Machine-learning estimates, not calculations

cubic SrTiO₃ (100) with a cubic YMg (100) overlayer by ML-predicted r2SCAN+rVV10 (remark: this method failed a lab check: work of separation) -> ideal work of separation 3.76 J/m2
Fd-3m ZrW2(111) on Pmn21 WTe2(001) by ML-predicted r2SCAN+rVV10 -> ideal work of separation 1.93 J/m2